Estimated by a model fitted to DFT

a sodium(110) coating on lithium gallate (010) was studied in estimated r2SCAN+rVV10 (remark: this method failed a lab check: a work of adhesion's change between two substrates), where its work of separation equals 0.93 J/m².
Within estimated r2SCAN+rVV10, a film of CrB-type tantalum monoboride (010) on rhombohedral PdCoO2(0001) is found to have a work of separation of 5.84 J/m².